Estimates, from a fitted model

For each compound: ML-estimated bulk modulus [GPa]; ML-estimated Debye temperature [K]; ML-estimated volume per atom [Å³]
TiGa2 = 108 434 15.83
Rb2BeO2 = 41.5 254 18.28
InSrZn = 38.4 219 27.7
monoclinic Li3Al(AsO4)2 (C2/m) = 78 533 10.76
Li2H6B5O2 = 18.6 427 9.29
WNbAlC (P63/mmc) = 214 473 13.54
Er2GaC2 = 118 340 15.87
monoclinic La5Mn5O17 (P21/c) = 146 459 11.88
O3N8 = 7.6 202 13.63
NaCoP3O9 = 53 476 12.15
Zr2CrFe = 125 327 17.10
In2Ni2O5 = 179 441 11.17
In2CuSe3.6S0.4 = 41.5 202 25.6
Zn5GeSeS6 = 59 311 20.6
SrCeSiGeO7 = 98 423 13.82
In9Ni2 = 61 202 22.4
KH0.9F0.6 = 21.1 322 17.94
Cd2V4P3Cl3 = 55 280 18.51
Lu4MgRu = 69 205 24.9
Ca4Ge2B2WO14 = 107 465 11.94
BaFe(GeO3)2 = 89 371 14.04
Eu2CuS3 = 68 263 21.5
YbTm3S6 = 77 267 23.0
Mg0.3Ni0.7CO3 = 123 619 9.28